Calculated results with some random noise added

compound & space group & system & theory & remark & result \\
\hline
β-Si3N4 & P63/m & Si on N's site next to a vacancy of N & approximate HSE06 & - & pair binding energy for a Fermi level at the conduction band's bottom 0.83 eV \\
α-Al2O3 & - & zinc atom occupying an aluminum site beside silicon replacing an aluminum atom & approximate HSE06 & - & binding energy, neutral complex from neutral partners 7.46 eV \\
w-AlN & - & nearest-neighbour pair of Mg substituting for Al and an empty Al lattice site & approximate HSE06 & Mg_Al–v_Al can rearrange into a lower defect; v_Al can rearrange into a lower defect & association energy for Mg_Al(-1) + v_Al(+1) → Mg_Al–v_Al(0) 0.7 eV \\
silicon & - & Ni at an interstitial site directly beside N substituting for Si & approximate HSE06 & the host may rearrange around N_Si–Ni_i(0); the host may rearrange around N_Si–Ni_i(-1) & 0/-1 thermodynamic level (from VBM) 0.12 eV \\
3C-SiC & - & diffusing W interstitials with charge +1, unpaired electrons: 1 & approximate r2SCAN & - & migration barrier (in all three dimensions) 1.39 eV \\
α-quartz SiO2 & P3221 & complex of Ge substituting for Si and the O vacancy at nearest-neighbour separation & approximate HSE06 & - & binding energy of the -1 complex 1.51 eV \\
diamond (C) & - & O on C's site next to O on C's site & approximate HSE06 & - & binding energy (positive if they attract) (O_C(0) + O_C(0) → O_C–O_C(0)) 5.16 eV \\
monoclinic HfO2 & - & N_O-V_O pair & approximate HSE06 & - & reaction energy gain for N_O(+1) + v_O(+2) → N_O–v_O(+3) -0.04 eV \\
monoclinic ZrO2 & - & complex of substitutional carbon on the oxygen sublattice and magnesium substituting for zirconium & approximate HSE06 & the host may rearrange around C_O–Mg_Zr(+6); C_O–Mg_Zr(+6) may not be converged; C_O(+6) may not be converged & binding energy (positive if they attract) (C_O(+6) + Mg_Zr(0) → C_O–Mg_Zr(+6)) 1.88 eV \\
Hf0.5Zr0.5O2 in hafnia's polar orthorhombic form, with Hf and Zr in alternate (001) planes & - & nearest-neighbour configuration of a single N atom replacing O and Ta on the Hf sublattice & approximate HSE06 & - & fixed-charge binding energy (q = -2) 0.07 eV \\
Ti & - & N in interstitial configuration, hcp & approximate r2SCAN & - & migration barrier (in all three dimensions) 2.82 eV \\
hexagonal GaN & - & P occupying one N site as a nearest neighbour of substitutional P on the N site & approximate HSE06 & - & location of ε(+2/0) above the valence band edge 0.96 eV \\
wurtzite ZnO & P63mc & vacancy of O next to a vacancy of Zn & approximate HSE06 & - & ε(+1/0) − E_V 0.33 eV \\
hafnon, HfSiO4 & - & single H interstitial immediately neighbouring P occupying one Si site & approximate HSE06 & - & pair binding energy (P_Si(+1) + H_i(+1) → P_Si–H_i(+2)) -0.12 eV \\
crystalline InGaZnO4, with Ga and Zn ordered in rows & - & interstitial F atom as a nearest neighbour of the Mg-on-Zn substitution & approximate HSE06 & Mg_Zn–F_i can rearrange into a lower defect; F_i can rearrange into a lower defect & binding energy with pair and constituents neutral 0.08 eV \\
germanium & - & complex of S replacing a Ge atom and a F_i interstitial & approximate HSE06 & - & position of the +1/-1 level above the VBM 0.82 eV \\
cubic BN & - & 1NN complex of Mg at a site normally held by B with an empty N lattice site & approximate HSE06 & v_N can rearrange into a lower defect & pair binding energy (Mg_B(-1) + v_N(+2) → Mg_B–v_N(+1)) 3.81 eV \\
2H-MoS2 & P63/mmc & C on S's site next to N on S's site & approximate HSE06 & - & neutral binding energy 0.32 eV \\
zinc-blende CdTe & - & nearest-neighbour configuration of interstitial H and a single Cl atom replacing Te & approximate HSE06 & - & energy released by the reaction Cl_Te(+1) + H_i(+1) → Cl_Te–H_i(+2) -0.07 eV \\
c-In2O3 & - & vacant In site paired with the Mg_In substitutional defect at nearest-neighbour distance & approximate HSE06 & - & neutral-state association energy 1.4 eV \\